Estimates, from a fitted model

Columns: ML-estimated Poisson's ratio; ML-estimated rigidity modulus [GPa]; ML-estimated melting temperature [K]; ML-estimated Young modulus [gigapascals]
Eu1 N4 Na4 O2 = 0.27 25.8 960 65
hexagonal Ce$_{0.08}$Lu$_{0.92}$ (P6$_{3}$/mmc, no. 194) = 0.24 26.6 1700 67
Eu1 Pt1 = 0.31 30.7 1800 80
Ti0.99In0.01N0.96 = 0.23 189 3100 458
Ce1 Os2 = 0.37 49.2 2100 138
CaH4SeO6 = 0.33 16.9 710 44.3
Sc$_{1.5}$Dy$_{0.5}$Te$_{3}$ = 0.24 27.4 1700 67
Sr9Cd38 = 0.30 20.2 850 53
Nb$_{0.96}$Mo$_{0.04}$Co$_{2}$ = 0.29 102 1700 286
cubic Ir1 Mo1 Si1 (F-43m, no. 216) = 0.30 118 2000 302
O7 Pr2 Pt2 = 0.31 80 1900 207
C2 Ca1 Co1 = 0.28 57 1600 144
Ca2Ti2Ge6Cl6O9 = 0.25 18.6 880 46.0
Tm3V3MoO15 = 0.33 50.0 1700 131
Cl10 Cr3 H5 Nd2 = 0.31 12.1 680 32.0
Ba3 C3 Ir1 N3 = 0.32 21.3 1400 55
RuPdNi = 0.31 89 1600 248
Mg3Sb1.97Te0.03 = 0.33 15.4 1300 40.0
Cu$_{0.08}$Au$_{0.92}$ = 0.41 31.1 1300 84
Dy1 V2 = 0.36 22.6 1500 58
H$_{10}$C$_{3}$ClN = 0.31 5.5 300 13.5
Bi1 Rh2 Sb2 Ti1 = 0.31 52 1400 136
C1 Ge1 Rh2 = 0.34 73 1500 190
Lu6SeO12 = 0.30 76 2200 198